Q: What does ML-r²SCAN+rVV10 shifted to the HSE06 gap give for C22H24GeN4O8 (P-1)?
A: The refractive index at 589 nm is 1.82.

Q: What does ML-r²SCAN+rVV10 shifted to the HSE06 gap give for C18H12N2O4Ca (P-1)?
A: The refractive index at 589 nm is 1.89.

Task: estimate the ML-r²SCAN+U shifted to the HSE06 gap result for FeKO4Si (Cmcm).
Answer: refractive index at 589 nm 1.71

Task: estimate the ML-r²SCAN+rVV10 shifted to the HSE06 gap result for NaPaPo4Rb2 (P2/m).
Answer: refractive index at 589 nm 3.20